{"compound": "amorphous P-doped Al2O3 (17 cation % P)", "method": "ML-r²SCAN+rVV10", "remark": "a learned potential made the glass", "elastic modulus [GPa]": 130}
{"compound": "BCu6O8 (100)", "space_group": "Fm-3m, No. 225", "method": "ML-r2SCAN meta-GGA", "surface formation energy [J m⁻²]": 0.83}